Crystal  Space group  Functional  Figure of merit ρ$_{0λ}$ [×10⁻¹⁶ Ω m²]
La$_{6}$NiIr$_{2}$  P2$_{1}$/c, monoclinic  ML-DFT-r2SCAN  31.5
Ta$_{3}$GeC$_{2}$  P6$_{3}$/mmc, hexagonal  ML-DFT-r2SCAN  12.4
Zr2AgAu2  Cmmm  ML-DFT-r2SCAN  15.9
LaIr$_{4}$P  F-43m, cubic  ML-DFT-r2SCAN  18.7
Y$_{2}$Ir$_{3}$Si  Fmmm, orthorhombic  ML-DFT-r2SCAN  22.2
Ca$_{2}$Gd$_{2}$Ge$_{2}$O  I4/mmm, tetragonal  ML-DFT-r2SCAN  169
Sr$_{2}$Ca$_{3}$Y$_{3}$GeN$_{8}$  C2/m, monoclinic  ML-DFT-r2SCAN  47.1
SnZnAl  P6$_{3}$/mmc, hexagonal  ML-DFT-r2SCAN  8.1
Li3Ca2  R-3m  ML-DFT-r2SCAN  14.6
Mn$_{6}$V$_{4}$FeCo$_{6}$W  C2/m, monoclinic  ML-DFT-r2SCAN  19.9
ordered NiHf$_{0.5}$Ti$_{1.5}$N$_{3}$  C2/m, monoclinic  ML-DFT-r2SCAN  26.1
ZrSnSb  I4/mmm  ML-r²SCAN+rVV10  19.3
CaY$_{3}$V$_{4}$S$_{16}$  P-4m2, tetragonal  ML-DFT-r2SCAN  79
Y$_{3}$FeCo$_{3}$Ni$_{11}$  P6$_{3}$/mcm, hexagonal  ML-DFT-r2SCAN  18.0
La$_{9}$Mg$_{9}$Cu$_{12}$Ag$_{3}$Ge$_{4}$  R3m, rhombohedral  ML-DFT-r2SCAN  28.0
Ti$_{2}$ScC$_{2}$  R-3m, rhombohedral  ML-DFT-r2SCAN  16.5
Sc$_{3}$Co$_{2}$Rh  P4/mmm, tetragonal  ML-DFT-r2SCAN  21.8
V12CrSi3  Pmmm  ML-DFT-r2SCAN  18.1
Sr2Mn2Ge2C  C2/m  ML-DFT-r2SCAN  67
BaCa4Zn6  I-42m  ML-DFT-r2SCAN  20.1
BaSc$_{3}$In$_{4}$Pd$_{16}$  P4/mmm, tetragonal  ML-DFT-r2SCAN  24.3
Mn$_{5}$In$_{5}$Ga$_{2}$  R-3m, rhombohedral  ML-DFT-r2SCAN  21.1
tetragonal LaPt$_{2}$Ge$_{2}$  -  ML-DFT-r2SCAN  13.9
CoPt$_{4}$Rh$_{4}$  I4/mmm, tetragonal  ML-DFT-r2SCAN  7.1
Sc$_{9}$Ni$_{5}$Ge$_{8}$  Immm, orthorhombic  ML-DFT-r2SCAN  34.8
La$_{3}$ZrFe$_{6}$P$_{6}$  Pm, monoclinic  ML-DFT-r2SCAN  53.4
Y5SnCo2  I4/mcm  ML-DFT-r2SCAN  42.3
Y$_{12}$Ni$_{6}$In  Im-3, cubic  ML-DFT-r2SCAN  34.0
VW$_{5}$Rh$_{6}$  Immm, orthorhombic  ML-DFT-r2SCAN  8.7
CrCoAl  P6$_{3}$/mmc, hexagonal  ML-DFT-r2SCAN  17.3
Sc$_{2}$TiN$_{2}$  P2$_{1}$/m, monoclinic  ML-DFT-r2SCAN  25.1
Ti$_{3}$V$_{2}$Rh  Cmmm, orthorhombic  ML-DFT-r2SCAN  20.9